1. Cu$_2$Ga$_2$Cs$_5$Br$_{13}$(100) surface (space group P4mm), from the bulk band edges: ML-HSE06 ionization potential 5.42 eV
2. interface between NiSi and Ge(001): ML-r²SCAN with HSE06 band edges (remark: this method failed a lab check) n-type barrier height 0.58 eV
3. CaAlSiO4F (space group C2/c), N on Si's site: ML-r²SCAN with HSE06 band edges (remark: further charges may be stable) transition level ε(+/0) measured from the VBM 2.90 eV
4. Ta$_{22}$Si$_{29}$Te$_{16}$Se$_{33}$ glass (at.%): ML-r²SCAN (remark: a learned potential made the glass) static relative permittivity ε$_r$ 13.7